1. Mg2Cu4Al3 (Cmce): ML-r²SCAN E_f -0.17 eV per atom